compound; space group; functional; elastic shear modulus [GPa]
Zr2Y2Ni; Fm-3m, no. 225; ML-DFT-r2SCAN; 28.8
GdPtF7; P2_1/c, no. 14; ML-DFT-r2SCAN; 28.1
BaSrMgS3; Pnma, no. 62; ML-r2SCAN+rVV10; 28.0
CoOs7; P-6m2, no. 187; ML-DFT-PBEsol; 245
Ti3Ta3N7; P1, no. 1; ML-DFT-r2SCAN; 181
Sr4Zn7Sn8Rh; I4/mcm, no. 140; ML-DFT-r2SCAN; 25.6
Ca2TiSe4; P6, no. 168; ML-DFT-r2SCAN; 15.7
MnIn2ScO8; Cmmm; ML-r2SCAN+U; 70